Zr5Ga4 in P63/mcm, Ga and Zr on each other's sites, charge: 0 by ML-r2SCAN meta-GGA => defect formation energy E_form of a closely spaced antisite pair 1.92 eV
ZnNiO2 in Pnma, Ni–Zn antisite pair, charge: 0 by ML-r2SCAN meta-GGA => defect formation energy E_form of a closely spaced antisite pair 0.54 eV
InSc2Ba9As9 in P21/c, As–Sc antisite pair, charge: 0 by ML-r²SCAN+rVV10 => defect formation energy E_form of a closely spaced antisite pair 3.11 eV
A15 RhNb3, Nb–Rh antisite pair, charge: 0 by ML-r2SCAN meta-GGA => defect formation energy E_form of a closely spaced antisite pair 1.09 eV
InPd2Sr in R-3m, Sr–Pd antisite pair, charge: 0 by ML-r2SCAN meta-GGA => defect formation energy E_form of a closely spaced antisite pair 2.83 eV
Co3Cr3B2 in P-1, B–Co antisite pair, charge: 0 by ML-r2SCAN meta-GGA => defect formation energy E_form of a closely spaced antisite pair 2.08 eV
InYO3 in Ibca, In–Y antisite pair, charge: 0 by ML-r2SCAN meta-GGA => defect formation energy E_form of a closely spaced antisite pair 0.16 eV
ZnPd6La2 in P-3m1, Zn–La antisite pair, charge: 0 by ML-r2SCAN meta-GGA => defect formation energy E_form of a closely spaced antisite pair 2.16 eV
Ge6Ag3Sn in P21/m, Ag–Sn antisite pair, charge: 0 by ML-r2SCAN meta-GGA => defect formation energy E_form of a closely spaced antisite pair 0.16 eV
InCuCaH7 in C2/c, Cu–In antisite pair, charge: 0 by ML-r2SCAN meta-GGA => defect formation energy E_form of a closely spaced antisite pair 0.99 eV
Ni12Y2P7 in P-6, Ni–Y antisite pair, charge: 0 by ML-r2SCAN meta-GGA => defect formation energy E_form of a closely spaced antisite pair 3.00 eV
Fe2ZrPS in Cmcm, P–Fe antisite pair, charge: 0 by ML-r2SCAN meta-GGA => defect formation energy E_form of a closely spaced antisite pair 3.09 eV